For comparison, CsPrO2 (space group R-3m) has an ML-estimated cell parameter a of 4.505 angstroms.

The room-temperature ML-estimated lattice constant for ErGd(PO4)2 (I41/amd) is approximately 7.52 Å.

Room-temperature ML-estimated lattice constant of hexagonal TbZn4.8Mn1.2Sn6 intermetallic (#191): 6.8 ångströms

hexagonal Cu0.55In0.05Sn0.396Bi0.004 intermetallic [#194] has an ML-estimated lattice parameter a of approximately 6.6 Å.